Cd2SeTe(110)/LaGa2 interface by ML-r²SCAN with HSE06 band edges (remark: this method failed a lab check) -> φBn -0.35 eV
trigonal SrMg2As2(0001)/monoclinic YTaO4(010) junction by ML-r²SCAN+rVV10 (remark: this method failed a lab check) -> work of separation W_sep 0.69 J/m^2
MnTeF6 (space group Fm-3m), (111) facet by ML-r²SCAN+U -> ionization potential 7.01 eV
Sc3Ta3Mn2Nb2C5 (space group P-3m1), (0001) facet by ML-r²SCAN -> vacuum work function 3.85 eV
RaLa2CoO5 (space group Immm) by ML-r²SCAN+U -> bulk elastic modulus 118 GPa
InP(001)/PdPb2 interface by ML-r²SCAN -> interface energy per unit area 0.63 J/m^2
SrAl2Ge2O8 (space group C2/c) by ML-r²SCAN -> me* 0.46 m_e
Si(111)/Zr3Au interface by ML-r²SCAN with HSE06 band edges (remark: this method failed a lab check) -> φBn 0.27 eV
C14H13N3O3S (space group P21), (101) facet, from the bulk band edges by ML-HSE -> ionization potential 6.22 eV
Mn3Co (space group Pmm2) by ML-r²SCAN -> plasma frequency ωp 3.00 eV
Li6SbH2I (space group Fm-3m) by ML-r²SCAN+rVV10 -> formation energy from the elements -0.69 eV per atom
amorphous Fe54B22Co10Si14 by ML-r²SCAN (remark: a learned potential made the glass) -> mass density ρm 6.89 g/cm3
Re3Sb2P2W9 (space group I4/mcm), (101) facet by ML-r²SCAN -> vacuum work function 4.56 eV
Ba5GeTe3 (space group Cmcm) by ML-r²SCAN+rVV10 -> bulk elastic modulus 27.0 GPa
Al15O28 (space group P-1) by ML-r²SCAN+U -> formation energy from the elements -2.88 eV per atom
löllingite (FeAs2), C-for-As substitution by ML-r²SCAN with HSE06 band edges (remark: further charges may be stable) -> (+1/0) donor level above the valence band 0.64 eV
Na(110) on In2O3(110) (bixbyite structure) by ML-r²SCAN+rVV10 (remark: this method failed a lab check) -> work of separation W_sep 1.56 J/m^2
Fe8Ni3RhAu4 (space group R3m) by ML-r²SCAN -> plasma frequency ωp 5.49 eV
InGaAs2(110)/AuZn interface by ML-r²SCAN -> interface energy per unit area 0.60 J/m^2
Ba3Ni2Ga3 (space group C2/m) by ML-r²SCAN -> bulk elastic modulus 34.3 GPa
CaPt3S4 (space group Pm-3n), (100) facet by ML-r²SCAN -> surface energy per unit area 0.97 J/m^2
glassy 69.3SnO2–19In2O3–11.8Ga2O3 (mol%) by ML-r²SCAN+rVV10 (remark: a learned potential made the glass) -> E-modulus 122 GPa
K2Sc2B2P4O16(OH)2 (space group P-1) by ML-HSE -> ion-clamped dielectric constant 2.53
monolayer MoSSe (Se side down) on VN(100) by ML-r²SCAN+rVV10 -> ideal work of separation (unrelaxed) 0.57 J/m^2